Estimates, from a fitted model

ML-estimated phonon thermal conductivity [W/(m K)]:
Ba₀.₀₁₈₈Sr₀.₉₂₁₂Fe₄Sb₁₂.₀₈, 1.8
InRu₂V, 7.0
Ta₃NiS₆, 6.7
Nd₅Fe₂Te₂, 2.5
BeTa₂Te, 12
Yb0.94Fe4Sb11.9493Cl0.1207, 1.2
Cd₃Sb₁.₅Bi₀.₄₉Te₀.₀₀₉₇Se₀.₀₀₀₃, 0.36
Ca₂Zn₅SnSb₆, 1.4
tetragonal RbAg₄Se₃ (P4/mmm, no. 123), 0.32
RbHg₂I₅, 0.20
Co₁₁P₁₉, 27
CoSi0.9Ge0.1, 6.8
V₀.₂₀₂₅CoTa₀.₆₀₇₅Sb, 2.8
Sr₃In₂As₄, 1.3
Nb₀.₈₆CoSb₀.₃P₀.₇, 7.1
P-3m1 Bi4PbS7, 1.1